Approximate values: calculated results with some random noise added.

We report the approximate DFT (r2SCAN) E_mig for 3D diffusion for In hopping between interstitial positions in TiO2 (I41/amd, tetragonal, anatase, triply positive) as 0.60 eV.
Within approximate hybrid DFT (HSE06), the E_mig for 3D diffusion for P migration by the vacancy mechanism in Ge (Fd-3m, diamond-cubic, on Ge's site, paired with a vacancy of Ge, charge -2, unpaired electrons: 1) (remark: At the lowest form or the saddle a carrier is only weakly bound, and spreads over much of the supercell) comes to 0.72 eV.
Within approximate hybrid DFT (HSE06), the E_mig for 3D diffusion for Cl migration by the interstitial mechanism in ZnSe (F-43m, zinc-blende, charge -1) comes to 0.7 eV.
The E_mig for 3D diffusion obtained with approximate hybrid DFT (HSE06) for Cr hopping between interstitial positions in GaP (singly positive, unpaired electrons: 5) is 0.99 eV.
In the approximate hybrid DFT (HSE06) description of Fe migration by the interstitial mechanism in WS2 (P63/mmc, bulk 2H, charge 0, unpaired electrons: 2), the E_m in the (0 0 1) plane is 0.43 eV.
Approximate hybrid DFT (HSE06) predicts the E_m in the (0 0 1) plane for Mg migration by the vacancy mechanism in BeO (P63mc, wurtzite, on Be's site, paired with a vacancy of Be, charge -2) to be about 1.8 eV.
Estimated E_m in the (0 0 1) plane for Zn-vacancy-assisted migration of Zn-site Si in ZnO (net charge 0) (approximate DFT (r2SCAN)): 2.75 eV.
The E_mig for 3D diffusion that approximate hybrid DFT (HSE06) assigns to Ga-vacancy-assisted migration of Ga-site Si in GaSb (doubly negative) is 2.01 eV.
We consider Zr hopping between interstitial positions in In2O3 (Ia-3, cubic, bixbyite, net charge +4) (remark: In r2SCAN a form with the displaced host atom further from the guest, or the host further rearranged, lies up to 0.8 eV below the lowest compact form; The lowest form's or the saddle's largest moves, in the smaller cell and then in HSE06, add up to over 0.8 Å, so HSE06's value is less sure), for which the approximate hybrid DFT (HSE06) E_mig for 3D diffusion is 1.6 eV.
